Co2MnLa (No. 166); ML-DFT-r2SCAN; estimated energy gap 0.00 eV